Approximate values: calculated results with some random noise added.

Evaluating the energy on the substitutional site in the interior of Si relative to the main interface site for the Si0.5Ge0.5/Si(001) heterostructure with an interfacial Ge or Si atom replaced by Tl (1.69 × 10¹⁴ atoms per square centimeter) (remark: the alloy is an ordered stand-in) with approximate DFT-HSE06 gives about 0.27 eV.
The approximate DFT-r2SCAN value of the segregation energy per defect for the O-doped Co Σ27(115) grain boundary (interstitial site 1) is -0.29 eV.
Turning to Mg on B's site next to a vacancy of N in BN (F-43m), the approximate DFT-HSE06 ε(0/1+) − Ev amounts to about 0.47 eV.
In approximate DFT-r2SCAN, the Em (3D) associated with Zr migration by the vacancy mechanism in SnO2 (P42/mnm, rutile, on Sn's site, paired with a vacancy of Sn, charge -4) is 3.5 eV.
Note that the approximate DFT-HSE06 E_bind for n-type limit, EF = Ec (positive means attraction) for O-site F neighboring F in an interstitial position in monoclinic zirconia (remark: F_O–F_i can rearrange into a lower defect; F_i can rearrange into a lower defect) is 0.54 eV.
Approximate DFT-HSE06 E_bind for neutral pair from neutral constituents (positive means attraction) for Ga-site B neighboring Ga-site Mn in hexagonal gallium nitride: about 0.1 eV.
The approximate DFT-r2SCAN value of the ε(1−/1+) − Ev for P on C's site next to Si on C's site in C (Fd-3m) is 4.18 eV.
Method: approximate r2SCAN+rVV10 with HSE06 band edges; property: valence band offset of the film with respect to the substrate; structure: R-3m AgInO2(01-12) on Fm-3m MgO(100); value: 0.8 eV.
What does approximate DFT-r2SCAN give for the ε(1−/0) − Ev of Al-site Hf neighboring Al-site Hf in theta-alumina (remark: the host may rearrange around Hf_Al–Hf_Al(-1))? about 4.74 eV.
Approximate dielectric-dependent hybrid + SOC predicts the valence band offset of the first layer with respect to the second layer for β-Al0.5Ga1.5O3/β-Al1.5In0.25Ga0.25O3 on β-Al0.5Ga1.5O3(−201) (remark: this method failed a lab check: barrier for holes) to be -0.15 eV.
Modelling O-site F neighboring O-site N in monoclinic hafnium oxide with approximate DFT-HSE06, one finds that the metastable Ec − ε(3+/4+) is about 5.08 eV.
